These calculated values have been blurred a little, so none is exact.

For reference, the approximate r2SCAN+rVV10 with HSE06 band edges barrier height for holes going from WSi2N4 to GaGeTe for a GaGeTe/WSi2N4 heterobilayer (remark: this method failed a lab check: barrier for holes) is -0.1 eV.
The approximate r2SCAN+rVV10 with HSE06 band edges prediction for the barrier height for holes going from Bi2Te3 to SrFI of SrFI on Bi2Te3 (remark: this method failed a lab check: barrier for holes) is about 1.32 eV.
This section concerns PtSeS on Mo0.25W0.75Te2 (remark: this method failed a lab check: barrier for holes), whose barrier height for holes going from Mo0.25W0.75Te2 to PtSeS in approximate r2SCAN+rVV10 with HSE06 band edges is 1.57 eV.
Applied to a WTeS/PtSeS heterobilayer (remark: this method failed a lab check: barrier for holes), approximate r2SCAN+rVV10 with HSE06 band edges gives the barrier height for holes going from PtSeS to WTeS as -0.48 eV.
Approximate r2SCAN+rVV10 with HSE06 band edges barrier height for holes going from HfS2 to HfSSe for a HfSSe/HfS2 heterobilayer (remark: this method failed a lab check: barrier for holes): about -0.82 eV.
We consider GaSe on MoSi2N4 (remark: this method failed a lab check: barrier for holes), for which the approximate r2SCAN+rVV10 with HSE06 band edges barrier height for holes going from MoSi2N4 to GaSe is 0.8 eV.
The approximate r2SCAN+rVV10 with HSE06 band edges data give the barrier height for holes going from Mo0.75W0.25Te2 to WSi2N4 for a WSi2N4/W0.25Mo0.75Te2 heterobilayer (remark: this method failed a lab check: barrier for holes) as about 0.37 eV.
The approximate r2SCAN+rVV10 with HSE06 band edges result for the barrier height for holes going from In2Se3-oct to BiITe of BiITe on In2Se3-oct (remark: this method failed a lab check: barrier for holes) is -0.7 eV.
